These calculated values have been blurred a little, so none is exact

4H-SiC in P63mc, C vacancy beside Ti replacing a Si atom by approximate HSE06 => binding energy (positive if they attract) (Fermi level at the conduction band's bottom) 2.88 eV
diamond cubic Si, carbon on the silicon site paired with zinc at a silicon site by approximate HSE06 => Fermi-level-dependent binding energy at mid-gap 0.61 eV
α-Al2O3, vacancy on the O sublattice and the V_Al defect side by side by approximate HSE06 (remark: the host may rearrange around v_Al–v_O(-3); v_Al can rearrange into a lower defect) => binding energy for E_F pinned at the conduction band's bottom -0.35 eV